Estimates only: a machine-learned model predicted what each named method would give, and no value below is a calculation or measurement. Some random noise has been added.

Using surrogate HSE06, we find that the incremental binding energy (separate cluster and interstitial minus the combined complex, all neutral) for the complex formed when one Cr atom in an interstitial position joins a monovacancy with two In substituted in its first shell in diamond cubic Si (Fd-3m) is 2.1 eV.
Surrogate HSE06 | the complex formed when a single Na interstitial joins a vacancy whose nearest neighbours include two Te in Ge | trap binding energy (last interstitial only, all species neutral, positive if trapped) | about 1.3 eV
Note on the Sn2AsV complex in silicon-I (remark: all defects neutral): total vacancy-dopant binding energy with surrogate HSE06 is 3.38 eV.
For a single Be2SbV defect in diamond-cubic germanium (remark: all defects neutral), surrogate HSE06 gives the overall binding energy as 2.8 eV.
Question: For Co at an interstitial site trapped by the vacancy-centred Si2V cluster in diamond-cubic Ge, what is the trap binding energy (last interstitial only, all species neutral, positive if trapped) in surrogate HSE06? Answer: 4.2 eV.
Surrogate HSE06 puts the Eb (neutral defects, positive if bound) for a pair made of copper at a substitutional site and a sulfur interstitial defect in Si at 1.6 eV.
Method: surrogate HSE06; property: stepwise interstitial binding energy; structure: silicon-I containing an interstitial H atom attached to the N4V cluster (remark: all defects neutral); value: 1.7 eV.
The surrogate HSE06 prediction for the binding energy (positive if they attract) (between neutral defects) of the Ni-Nb pair (Ni_i–Nb_Ge) in Ge is 2.0 eV.
The surrogate HSE06 interstitial-to-cluster binding energy for an interstitial W atom attached to a vacancy decorated with four Mg on adjacent substitutional sites in diamond cubic Si (Fd-3m) (remark: all defects neutral) is 2.4 eV.
